Bi2TeSe4 (space group I4/m), (100) face, from the bulk band edges by ML-HSE06 hybrid DFT => ionization energy 5.66 eV